Values estimated by a neural network for real and hypothetical materials.

Crystal; Symmetry; System; Theory; Result
trigonal Ca3(YS3)As; P3c1, no. 158; -; ML-DFT-r2SCAN; static dielectric constant 15.5
monoclinic CeHfO4; C2/c, no. 15; (010) facet; ML-DFT-r2SCAN; IP 7.13 eV